# A fitted model's guesses for materials that may not exist

According to ML-r²SCAN, a neutral missing Cd atom (VCd) in wurtz-kesterite Ag2CdS4Sn (Cd-rich) has an energy of formation of 3.32 eV.